| formula | theory | remark | interfacial work of separation [J m-2] |
|---|---|---|---|
| Cd(0001) in contact with rock salt-structured TaN(110) | ML-r2SCAN+rVV10 | this method failed a lab check | 2.1 |
| Tl(0001) in contact with RuB2(110) | ML-r2SCAN+rVV10 | this method failed a lab check | 1.6 |
| Rh(111) in contact with WSi2(101) | ML-r2SCAN+rVV10 | this method failed a lab check | 4.8 |
| Co(0001) on NaF(110) (rock salt structure) | ML-r2SCAN+rVV10 | this method failed a lab check | 0.6 |
| Cu(111) on TiC(001) (rock salt structure) | ML-r2SCAN+rVV10 | this method failed a lab check | 2.5 |
| Au(001) in contact with TiAl-terminated Ti3AlN(001) | ML-r2SCAN+rVV10 | this method failed a lab check | 3.5 |
| Re(0001) on Li2O(111) (antifluorite structure) | ML-r2SCAN+rVV10 | this method failed a lab check | 0.7 |
| Bi(0001) in contact with baddeleyite-structured ZrO2(−111) | ML-r2SCAN+rVV10 | this method failed a lab check | 0.4 |
| CuAu(101) in contact with Sc2Si2O7(110) | ML-r2SCAN+rVV10 | this method failed a lab check | 0.7 |
| Nb(110) in contact with TiB(210) | ML-r2SCAN+rVV10 | this method failed a lab check | 4.5 |
| Sb(0001) in contact with CaWO4(112) | ML-r2SCAN+rVV10 | this method failed a lab check | 0.3 |
| Co(0001) on ThO2(110) (fluorite structure) | ML-r2SCAN+rVV10 | this method failed a lab check | 1.2 |